# Properties predicted by machine learning for real and hypothetical materials (not first-principles results)

La2YMg(100) slab (I4/mmm) by ML-DFT-r2SCAN => r2SCAN-calculated carbon adsorption energy ΔE_C 1.0 eV
Y2Cu2In (P4/mbm), (201) surface by an ML model of the study of adsorption in HSE06 (starting from r2SCAN+rVV10's structures) => DFT-HSE06 adsorption energy of atomic hydrogen -0.8 eV
HgZr(BO3)2(0001) slab (R-3) by an ML model of the study of adsorption in HSE06+D4 (starting from r2SCAN's structures) => CO adsorption energy (HSE06+D4) -0.4 eV
HfZr6PPtRh2(0001) slab (P-31m) by ML-RPBE => DFT-RPBE adsorption energy E_ads of O -2.9 eV